According to ML-r²SCAN+rVV10, the ZrSiS/monolayer ZrNCl contact has a work of adhesion W<sub>adh</sub> for rigid separation of 0.24 J/m^2.
At the ML-r²SCAN+rVV10 with HSE06 band edges level, a lanthanum-on-indium substitution (LaIn) in indium monophosphide [F-43m, cubic] (remark: further charges may be stable) shows a (-1/0) charge transition level above the VBM of 1.84 eV.
According to ML-r²SCAN, SrBaNi<sub>2</sub> [Amm2, orthorhombic] has a plasma energy of 2.19 eV.
According to ML-r²SCAN, distrontium divanadate [Ima2, orthorhombic] has an ε<sub>s</sub> of 41.2.
At the ML-r²SCAN level, the (211) surface of V3SiC [Pm-3m] shows a DFT-r2SCAN adsorption energy of atomic hydrogen of -0.96 eV.
According to ML-r²SCAN, glassy Nb<sub>57</sub>Co<sub>18</sub>B<sub>25</sub> (at.%) (remark: a learned potential made the glass; the modulus is about 15% above a fully relaxed glass's) has an elastic modulus of 178 GPa.
According to ML-r²SCAN, the a-SiO<sub>2</sub>/a-HfO<sub>2</sub> heterostructure with a ternary oxide interlayer of 50 cation% Ba and 50 cation% Ta (remark: a learned potential made the glass; this method failed a lab check; the HfO2 is largely crystalline) has a threshold-voltage change (ΔV<sub>TH</sub>) of -0.784 V.
At the ML-HSE06 with spin–orbit coupling level, the AlGaN (Al content 18.75%)/ZnO interface, pseudomorphic on ZnO(0001) (remark: this method failed a lab check) shows a valence band discontinuity ΔE<sub>v</sub> (positive if higher in the first layer) of -0.12 eV.
At the ML-r²SCAN+rVV10 with HSE06 band edges level, hexagonal MgTe(10-10) on a trigonal SrMg<sub>2</sub>N<sub>2</sub>(0001) substrate shows a valence band discontinuity ΔE<sub>v</sub> (positive if higher in the film) of -0.61 eV.
At the ML-r²SCAN level, antimony dissolved at low concentration in aluminium [P6<sub>3</sub>/mmc, hexagonal] shows a heat of solution with respect to the pure elemental solute of 1.34 eV.
At the ML-r²SCAN+U level, ZnRhO(PO<sub>4</sub>) [Cmmm, orthorhombic] (remark: without LO-TO splitting) shows a maximum zone-center phonon frequency (no LO-TO splitting) of 1098 cm^-1.
At the ML-r²SCAN with HSE06 band edges level, Pd<sub>5</sub>In<sub>3</sub> in contact with ZnS(001) (remark: this method failed a lab check) shows a Schottky barrier Φ<sub>n</sub> of 1.65 eV.
At the ML-r²SCAN+rVV10 level, a (001)-oriented surface of Y<sub>2</sub>Cu<sub>3</sub>As<sub>4</sub> [P4/nmm, tetragonal] shows a work function φ of 5.02 eV.
According to ML-r²SCAN+rVV10 with HSE06 band edges, the hexagonal CrSb(10-10)/rhombohedral Al<sub>2</sub>O<sub>3</sub>(01-12) contact (remark: this method failed a lab check) has a Schottky barrier Φ<sub>n</sub> of 4.12 eV.
According to an ML model of the study of a defect (r²SCAN, against HSE06's band edges), Sn on O's site in CaBi2C4O7 [P-42m] (remark: further charges may be stable) has a defect formation energy E<sub>f</sub> (E<sub>F</sub> at midgap, most favorable chemical potentials) of 3.64 eV.
At the ML-r²SCAN+rVV10 level, (PbO)<sub>0.734</sub>(B<sub>2</sub>O<sub>3</sub>)<sub>0.183</sub>(MgO)<sub>0.083</sub> glass (remark: a learned potential made the glass) shows a density (d) of 6.96 g/cm^3.
According to ML-r²SCAN+rVV10, NaAg3Sr4Si3S12 [R3c] has an E<sub>form</sub> of -1.35 eV/atom.
At the ML-r²SCAN level, Nb<sub>3</sub>Pt in contact with AlN(10-10) shows an energy per unit interface area of 2.26 J/m^2.
At the ML-r²SCAN+rVV10 with HSE06 band edges level, the cubic FeNi<sub>3</sub>(100)/rock-salt TbN(100) contact (remark: this method failed a lab check; 4f levels left out) shows a Schottky barrier Φ<sub>n</sub> of -0.16 eV.
According to ML-r²SCAN, V<sub>4</sub>Cr<sub>2</sub>Tc<sub>3</sub> [P-3m1, trigonal] has a plasma energy of 4.23 eV.
According to ML-r²SCAN+rVV10 with HSE06 band edges, tetragonal MgF<sub>2</sub>(100) on a rhombohedral LaAlO<sub>3</sub>(10-14) substrate has a valence band discontinuity ΔE<sub>v</sub> (positive if higher in the film) of -2.97 eV.
According to an ML model of the study of adsorption in HSE06+D4 (starting from r²SCAN's structures), a (100)-oriented surface of SrGd<sub>2</sub>O<sub>4</sub> [Pnma, orthorhombic] has an adsorption energy ΔE_F calculated with HSE06+D4 of 0.00 eV.
According to ML-r²SCAN+rVV10, Sc<sub>4</sub>GeS<sub>3</sub> [I4/mmm, tetragonal] has a plasma energy of 4.48 eV.
According to ML-r²SCAN+rVV10, a (100)-oriented surface of PSeBr [Pnma, orthorhombic] has a surface energy γ of 0.18 J/m^2.
At the ML-HSE06 with spin-orbit coupling level, Fe3Bi4Sb2 [P-1] shows a predicted electronic band gap of 0.00 eV.
According to ML-r²SCAN, YZrPS [P4/nmm, tetragonal] has a predicted electronic band gap of 0.00 eV.
At the ML-r²SCAN+rVV10 level, Al<sub>0.57</sub>La<sub>0.43</sub>O<sub>1.091</sub>N<sub>0.273</sub> glass (remark: a learned potential made the glass) shows an elastic modulus of 104 GPa.
According to ML-r²SCAN, a (100)-oriented surface of MgPNS<sub>2</sub> [I4<sub>1</sub>cd, tetragonal] has a valence band maximum below the vacuum level of 6.13 eV.
At the ML-r²SCAN level, Nb12InAuSi4C6 [P-6] shows a shear elastic modulus of 98 GPa.
According to ML-r²SCAN, a (10-11)-oriented surface of Hf<sub>3</sub>Ru<sub>4</sub>Si [R-3m, rhombohedral] has a work function φ of 3.70 eV.
According to ML-HSE, a (21-34)-oriented surface of Bi<sub>3</sub>CrO<sub>6</sub> [R-3, rhombohedral] (from the bulk band edges) has a valence band maximum below the vacuum level of 5.03 eV.